Learned estimates of DFT results (not calculations)

Formula; Space group; Method; Remark; Result
plutonium scandium nickel telluride (Pu3Sc12NiTe11); No. 165; ML-r²SCAN; -; bulk elastic modulus 63 GPa
gallium(I) bromide; No. 12; ML-HSE06; -; electronic part of the relative permittivity (εel) 6.96
Mg16PS15; No. 42; ML-r2SCAN+rVV10; -; effective hole mass 6.1 m0
La0.5Y0.5ScO3/AgTaO3 heterojunction, coherently strained to (001)-oriented PrScO3; -; an ML model of a dielectric-dependent hybrid+SOC; this method failed a lab check; barrier height for electrons going from La0.5Y0.5ScO3 to AgTaO3 -2.36 eV